Neural-network predictions for materials that may not exist.

ML-r2SCAN+rVV10 run on melt-quenched amorphous Zn0.62La0.22Si0.16O1.27 (remark: a learned potential made the glass) finished: energy of formation ΔE_f = -2.41 eV/atom
an ML model of a dielectric-dependent hybrid + spin-orbit coupling run on β-AlGaO3/β-AlIn0.25Ga0.75O3 interface, pseudomorphic on β-Al0.5Ga1.5O3(001) (remark: this method failed a lab check) finished: conduction band offset ΔE_c (positive if lower in β-AlGaO3) = -0.41 eV
ML-r2SCAN+rVV10 run on double-layer NbCuTe2 (remark: this method failed a lab check) finished: work of separation W_sep = 0.377 J m-2
ML-r2SCAN+rVV10 run on PdIn2S4 (I-4) finished: estimated electronic band gap = 0.41 eV